- monoclinic Rb₂SbSe₅ (C2/m, No. 12): ML-r²SCAN+rVV10 density 4.4 g/cm³
- cubic RuRhAl₅ (Fm-3m, No. 225): ML-r²SCAN reflectance (633 nm) 52 %
- W2Rh3B5 (P1): ML-r²SCAN daylight through a 10 nm film 19 %
- rhombohedral In₆TeO₁₂ (R-3, No. 148): ML-r²SCAN refractive index 2.1
- triclinic ordered SrNiSe₆I₀.₂₅Cl₀.₇₅ (P-1, No. 2): ML-r²SCAN+U electron mass (along c) 1.3 m_e
- tetragonal YCo₄In₆ (I-42m, No. 121): ML-r²SCAN daylight through a 10 nm film 19 %
- rhombohedral HgMnGa₂O₆ (R-3m, No. 166), at a temperature of 300 K: ML-r²SCAN+U isochoric heat capacity 2.7 MJ/(m³ K)
- orthorhombic RbSrAsO₄ (Pnma, No. 62): ML-r²SCAN + SOC r2SCAN gap with the coupling 4.7 eV